Surrogate-model predictions

estimated r²SCAN+rVV10 run on fluorite-type DyH2 (111)/hexagonal MoS2 (0001) interface (remark: this method failed a lab check: work of separation) finished: work of separation (WoS) = 1.1 J/m^2
estimated r²SCAN+rVV10 run on cubic LaRu2 (100)/cubic Ge (100) interface (remark: this method failed a lab check: work of separation) finished: work of separation (WoS) = 2.9 J/m^2